compound & space group & method & cohesive energy [eV/atom] \\
\hline
monoclinic KLaS$_4$Ti & P2$_1$/m & ML-r2SCAN+rVV10 & 5.11 \\
Al6In3Cu4Sn3Se20 & C2/c & ML-r2SCAN+rVV10 & 3.78 \\
monoclinic Ca$_2$Cu$_3$Ge$_2$ & C2/m & ML-DFT (r2SCAN) & 3.69 \\
W2Fe7Ga3 & P1 & ML-DFT (r2SCAN) & 4.76 \\
CaB2O14 & Cmmm & ML-DFT (r2SCAN) & 4.10 \\
monoclinic BrCl$_4$Li & C2/c & ML-DFT (r2SCAN) & 2.18 \\
trigonal MgO$_6$SSn & P321 & ML-DFT (r2SCAN) & 4.67 \\
cubic P$_4$Si$_3$ & P$\bar{4}$3m & ML-r2SCAN+rVV10 & 4.23 \\
orthorhombic BiO$_5$Re & P2$_1$2$_1$2$_1$ & ML-DFT (r2SCAN) & 5.00 \\
orthorhombic GaPbRu$_{15}$W$_{19}$ & Pmmn & ML-DFT (r2SCAN) & 7.06 \\
BeZnAg2SnGeTe6 & P-1 & ML-DFT (r2SCAN) & 2.88 \\
Na3CuV2Sb2O12 & P-1 & ML-DFT (r2SCAN) & 4.74 \\